ML estimates.

Calculations on Nd2O2Se (0001) on a cubic GeTe (110) substrate with ML-r2SCAN+rVV10 with HSE06 band edges (remark: 4f levels left out) yield an Ev(film) - Ev(substrate) of -1.35 eV.

Calculations on Ta4CN3H3 (P-6m2, #187) with ML-DFT-r2SCAN yield a predicted VBM–CBM gap of 0.00 eV.

Calculations on Ni15Ge3Te2Pt10(0001) (P321, #150) with ML-DFT-r2SCAN yield an E_surf of 0.34 J m⁻².

Calculations on Ru2Ni(110) (P42/mnm, #136) with ML-DFT-r2SCAN yield a vacuum work function of 4.78 eV.

Calculations on ordered Ti0.5Zr0.5Sc2 (F-43m, #216) with ML-DFT-r2SCAN yield an E_f of 0.07 eV per atom.

With ML-DFT-r2SCAN, we obtain for Gd3NbO4S3 (Pna21, #33) a bulk modulus K of 109 GPa.

With ML-DFT-r2SCAN, we obtain for NbWGeSi3 (P4mm, #99) a G of 160 GPa.

Calculations on AmZnSbO (P21/m, #11) with ML-DFT-r2SCAN yield an αV/3 at room temperature of 14.1 10⁻⁶/K.

With ML-r2SCAN+rVV10 with HSE06 band edges, we obtain for the point defect Nb_Te in silver(I) tellurite (P21/c, #14) (in the growth that favours it most) (remark: further charges may be stable) a formation energy with the Fermi level at midgap of 2.65 eV.

Calculations on SrHfO3/La0.5Bi0.5GaO3 on Ba0.5Pb0.5SnO3(001) with an ML model of a dielectric-dependent hybrid + SOC (remark: this method failed a lab check) yield an Ec(second layer) - Ec(first layer) of -1.44 eV.

Calculations on Rb6I3Br2Cl (C2/m, #12) with ML-r2SCAN+rVV10 yield an E_f of -1.89 eV per atom.

Calculations on Zr2B (R-3m) with ML-r2SCAN+rVV10 yield a predicted VBM–CBM gap of 0.00 eV.